These calculated values have been blurred a little, so none is exact.

For a system consisting of the junction between Al0.4375Ga0.5625As0.9375Sb0.0625 and gallium arsenide, pseudomorphic on GaAs(001), the approximate HSE06 with spin–orbit coupling conduction band discontinuity ΔE_c (positive if higher in GaAs) is about -0.31 eV.
In the case of Zn0.3125Mg0.6875S0.0625Se0.9375/Cd0.0625Mg0.9375S0.8125Te0.1875 on InP(001), the valence band discontinuity ΔE_v (positive if higher in Zn0.3125Mg0.6875S0.0625Se0.9375) from approximate HSE06 with spin–orbit coupling is -0.02 eV.
For the energy to transfer the dopant from the In0.25Ga0.75As interior to the interface for interfacial As-site Te in the In0.25Ga0.75As/GaAs(001) heterostructure (areal density 1.56 × 10¹⁴ cm⁻²), the approximate r2SCAN meta-GGA value is 0.07 eV.
As for the (N_O + Al_Hf) complex in polar orthorhombic hafnium oxide (#29), the lowest energy found at a separation of 4.47 Å relative to the nearest-neighbor pair (charge state -2) with approximate r2SCAN meta-GGA comes out at 0.01 eV.
We report the approximate r2SCAN+rVV10 with HSE06 band edges valence band discontinuity ΔE_v (positive if higher in TeO2) for 1L-antimonene/1L-tellurium dioxide (remark: this method failed a lab check: barrier for holes) as about -1.5 eV.
With the approximate HSE06 hybrid DFT functional, the binding energy for neutral defects (positive = bound) for the (Va_Zr + Ta_Zr) complex in monoclinic zirconia (remark: the host may rearrange around Ta_Zr–v_Zr(0); the host may rearrange around v_Zr(0); v_Zr can rearrange into a lower defect) works out to about 3.4 eV.
For the p-type Schottky barrier for Ta5Si3 on Si(001), with segregated As (remark: this method failed its lab check), the approximate r2SCAN with HSE06 band edges value is 0.45 eV.
Property: n-type Schottky barrier; system: the trigonal palladium ditelluride (0001)/hexagonal CaAgP (10-10) interface (remark: this method failed a lab check: a barrier's change between two metals on one substrate); approximate r2SCAN+rVV10 with HSE06 band edges value: about 0.2 eV.
With approximate r2SCAN (VASP, relaxed), the segregation energy relative to the bulk for the indium dopant replacing silicon at site 1 of atomic plane 2 (coordinated by 4 Si) at the interface between silicon and amorphous Ti0.33Si0.67, sample 4 is about -0.67 eV.
Note on Au on Si's site next to Ga on Si's site in diamond cubic Si (Fd-3m): (0/1-) level relative to the valence band maximum with approximate r2SCAN meta-GGA is 0.2 eV.
The table lists the approximate r2SCAN+rVV10 with HSE06 band edges valence band discontinuity ΔE_v (positive if higher in Mg2Si) for cubic magnesium silicide (111) on cubic beryllium telluride (110) as about 0.86 eV.
Approximate r2SCAN+rVV10 puts the interfacial work of separation for cubic cobalt disilicide (111) deposited on cubic RbHgF3 (100) (remark: this method failed a lab check: work of separation) at about 2.7 J/m².
For Cmcm HfGe2(010) on Pm-3m PbTiO3(110) (remark: this method failed a lab check: work of separation), the approximate r2SCAN+rVV10 interfacial work of separation is 2.19 J/m².
Checked the approximate r2SCAN meta-GGA binding energy for S_Si^{0} + Te_Si^{1+} ⇌ (S_Si–Te_Si)^{1+} (positive = bound) for the (Te_Si + S_Si) complex in diamond cubic silicon (#227) and got 1.9 eV.
The approximate r2SCAN meta-GGA number for the E_m (3D, upper bound) of interstitial W (W_i) diffusion in ordered ferroelectric HZO (#7, q = +2) is about 3.8 eV.
For the valence band discontinuity ΔE_v (positive if higher in HfO2) of Fm-3m HfO2(111) on Fm-3m K2O(111), approximate r2SCAN+rVV10 with HSE06 band edges yields -4.36 eV.
